# Neural-network predictions

[ML-HSE06] Al2LuBiCd2O8 (C2): estimated energy band gap = 3.70 eV
[ML-HSE06] YSi3P5 (P1): estimated energy band gap = 0.83 eV
[ML-HSE06] NbLuO4 (I4_1md): estimated energy band gap = 4.40 eV
[ML-HSE06] Y2PtSe4 (Pbam): estimated energy band gap = 0.90 eV
[ML-DD-r2SCANH with spin-orbit coupling] BeZn2SrO4 (I-42m): estimated energy band gap = 4.88 eV
[ML-HSE06] WTiSr2O6 (C2/c): estimated energy band gap = 0.40 eV
[ML-HSE06] CaCuTiP3N12 (R3c): estimated energy band gap = 1.87 eV
[ML-HSE06] RbSb4F13 (I4/m): estimated energy band gap = 6.08 eV
[ML-HSE06] InLu3Rb4Cs8Br24 (R3m): estimated energy band gap = 3.82 eV
[ML-HSE06] Na3GdNb2O8 (P-3m1): estimated energy band gap = 5.82 eV
[ML-HSE06] Ba4Sr4BiAuS4 (Cmcm): estimated energy band gap = 0.14 eV
[ML-HSE06] Cu2V3Te4O12 (P4/nmm): estimated energy band gap = 0.60 eV